Estimates, from a fitted model

Columns: ML-estimated Debye temperature θ_D [kelvins]; ML-estimated formation enthalpy per atom [eV per atom]; ML-estimated atomic volume Ω [Å³/atom]
W₀.₉₆Sc₀.₀₄B₂, 640, -0.36, 8.9
Tm₄CdRh, 200, -0.53, 25
LaPt₀.₅₅Si₁.₄₅, 350, -1.03, 21
Ti₀.₄₂V₀.₅₈C [Fm3̄m], 910, -0.75, 9.7
LaMnBi, 190, -0.69, 27
Tl₅S₃, 100, -0.33, 28
Fe₃Ge₀.₇₅Si₀.₂₅, 410, -0.14, 12.1
tellurium disulfide, 180, 0.00, 26
Ir3Te8, 240, -0.34, 25
Ti₂Fe, 430, -0.16, 14.8
Mn₂.₁₅Ir₅Si₀.₁₆B₁.₈₄, 300, -0.36, 12.4
TiRh₃B₀.₃₂C₀.₆₈, 400, -0.58, 12.6
Zr4Rh2S, 220, -1.00, 18.4
DyCrGe, 290, -0.60, 19.4
CeRhGa4Si2, 320, -0.60, 18.0
TiHo₃, 200, -0.06, 27